Compound, Space group, System, Method, Remark, Result
cubic K2SiF6(111) on top of orthorhombic NaAlF4(010), -, -, ML-r2SCAN+rVV10, this method failed a lab check, work of separation per unit area 0.33 J/m^2
orthorhombic barium hexafluorohafnate, Cmme, S on the F site (S(F)), ML-r2SCAN with HSE06 band edges, further charges may be stable, E(1+/0) - E_VBM 4.07 eV
Ti6Nb5Ga7Mo3, P4/mbm, -, ML-DFT (r2SCAN), -, plasma frequency ωp 2.12 eV
"cubic PbTe(111) on top of rhombohedral BaTiO3(11-20), lattice match 2", -, -, ML-r2SCAN+rVV10, this method failed a lab check, work of separation per unit area 0.47 J/m^2
monoclinic BaAg2SiTe2O2, C2, -, ML-r2SCAN+rVV10, -, predicted energy band gap 1.27 eV
a-Ge29As31Se4S36 (at.%), -, -, ML-r2SCAN+D3, a learned potential made the glass, predicted band gap (tail states excluded) 1.59 eV
"monoclinic As2Te3(001)/cubic Ge(110) junction, lattice match 2", -, -, ML-r2SCAN+rVV10 with HSE06 band edges, -, valence-band offset (As2Te3 minus Ge) -0.38 eV
HgZnSi2N4, I-4, -, ML-hybrid DFT (HSE06), -, predicted energy band gap 2.69 eV
tetragonal Ba4Sb2Se, I-42d, Se antisite on the Ba site (Se(Ba)), ML-DD-RSH-CAM, further charges may be stable, E(1+/0) - E_VBM 0.26 eV
tetragonal LaCa5Ir4, P4/mmm, -, ML-DFT (r2SCAN), -, plasma frequency ωp 4.45 eV
orthorhombic CuHg2InS4, Pmn2_1, F on the S site (F(S)), ML-r2SCAN with HSE06 band edges, further charges may be stable, E(1+/0) - E_VBM 0.72 eV
monoclinic Sr2PdZrO6, P2_1/c, "neutral O vacancy (V(O)), O-rich chemical potentials", ML-DFT (r2SCAN), -, E_f 2.90 eV
amorphous P63B37, -, -, ML-DFT (r2SCAN), a learned potential made the glass, formation energy -0.11 eV per atom
monoclinic copper germanium sulfide, Cc, at T = 300 K, ML-DFT (r2SCAN), -, κL (isotopically pure) 5.9 W m-1 K-1
trigonal BaAl(PO4)2, P-3m1, -, ML-DFT (r2SCAN), -, enthalpy of formation -2.75 eV per atom
Mo(110)/corundum-type In2O3(01−12), -, -, ML-r2SCAN+rVV10 with HSE06 band edges, -, ΦBn -0.64 eV
a-(SiO2)0.41(Al2O3)0.174(GeO2)0.348(P2O5)0.068, -, -, ML-r2SCAN+rVV10, a learned potential made the glass, density ρ 2.84 g/cm3
monoclinic TaOCl3, P2_1/m, (010) facet, ML-DFT (r2SCAN), -, surface energy γ 0.04 J/m^2
P3221 SiO2(01-11) on I41/amd ScPO4(100), -, -, ML-r2SCAN+rVV10, this method failed a lab check, work of separation per unit area 1.74 J/m^2
"crystalline Ag3Re on an a-HfSiO4 substrate, with 7 interfacial O atoms per nm²", -, -, ML-DFT (r2SCAN), a learned potential made the glass; this method failed a lab check, effective work function 5.72 eV
trigonal SiTeO7, P-3, O vacancy (V(O)), ML-hybrid DFT (HSE06), further charges may be stable, E(0/1-) - E_VBM 3.13 eV
hexagonal YMgAl, P-62m, (11-20) facet, ML-DFT (r2SCAN), -, surface energy γ 1.26 J/m^2
monoclinic K2LiAsO4, P2_1, "neutral As vacancy (V(As)), As-rich chemical potentials", ML-r2SCAN+U, -, E_f 9.03 eV
monoclinic Li2Ti4O9, C2/m, "(11-2) facet, from the bulk band edges", ML-hybrid DFT (HSE06), -, ionization potential (IP) 8.18 eV